TaB/InAlP2(110) contact
functional: ML-r2SCAN meta-GGA
energy per unit interface area: 1.78 J/m²

HfSn/AlGaSb2(001) contact
functional: ML-r2SCAN meta-GGA
energy per unit interface area: 0.52 J/m²

TiIr3 on InAlAs2(001)
functional: ML-r2SCAN meta-GGA
energy per unit interface area: 0.87 J/m²

YGa2/diamond(110) contact
functional: ML-r2SCAN meta-GGA
energy per unit interface area: 3.90 J/m²

TaN/β-Ga2O3(100) contact
functional: ML-r2SCAN meta-GGA
energy per unit interface area: -2.53 J/m²

ErGa3/Cd2SeTe(001) contact
functional: ML-r2SCAN meta-GGA
energy per unit interface area: -0.37 J/m²

Pt5Ga3/Si(100) contact, with O segregation
functional: ML-r2SCAN meta-GGA
energy per unit interface area: -0.85 J/m²

LuB2/Si(100) contact, with Mg segregation
functional: ML-r2SCAN meta-GGA
energy per unit interface area: 1.29 J/m²